Surrogate-model predictions

compound  functional  remark  work of separation [J/m²]
fcc Al(111)/B2 VTc(111) interface  estimated r2SCAN+rVV10  -  4.7
rhombohedral KLaTe2(10-14)/cubic RuSi(100) interface  estimated r2SCAN+rVV10  -  1.4
hexagonal Ti3Se4(10-10)/trigonal La2O2Se(0001) interface  estimated r2SCAN+rVV10  this method failed a lab check: work of separation  1.2
Pna21 MgGeN2(010) on Pcca BiGaO3(001)  estimated r2SCAN+rVV10  -  1.8
trigonal TiSe2(0001)/rock-salt MgO(100) interface  estimated r2SCAN+rVV10  this method failed a lab check: work of separation  0.5
tetragonal ZnSnAs2(110)/tetragonal BaTiO3(100) interface  estimated r2SCAN+rVV10  -  0.7
hexagonal Sm(0001)/tetragonal Sr4As2O(001) interface  estimated r2SCAN+rVV10  this method failed a lab check: work of separation  1
film of Ti(0001) on zinc blende-structured BN(110)  estimated r2SCAN+rVV10  this method failed its lab check  3.7